A fitted model's guesses for real and hypothetical materials (not simulated directly):

With ML-r2SCAN+rVV10 with HSE06 band edges, we obtain for a V_Co center in monoclinic CoAsP (space group #4) (remark: further charges may be stable) a (+/0) CTL above the VBM of 0.32 eV.
With an ML model of a dielectric-dependent hybrid+SOC, we obtain for the AgNbO3/SrZr0.5Sn0.5O3 heterojunction grown on BaZr0.75Ti0.25O3(001) (remark: this method failed a lab check) a VBM of the first layer relative to the second layer of 1.32 eV.
Calculations on orthorhombic LaLuTe3 (space group #70) with ML-r2SCAN+rVV10 (remark: without LO-TO splitting) yield a highest Γ-point phonon frequency of 159 cm-1.
With ML-HSE06, we obtain for triclinic C15H12N2O (space group #2) a predicted Eg of 3.30 eV.
Calculations on the In0.125Al0.5625Ga0.3125Sb/CdSe heterojunction grown on InP(001) with ML-HSE06+SOC (remark: this method failed a lab check) yield a CBM of the second layer relative to the first layer of -1.03 eV.
With ML-r2SCAN+rVV10, we obtain for monoclinic SrAuBi(010) (space group #8) a WF of 3.54 eV.
Calculations on Mg3Ti6In4O18 (space group P2) with ML-r2SCAN and PBEsol+U yield a static dielectric constant of 26.0.
Calculations on Ti3Sc on an a-SiO2 substrate with ML-r2SCAN (remark: a learned potential made the glass; this method failed a lab check) yield an effective gate work function φm,eff of 3.47 eV.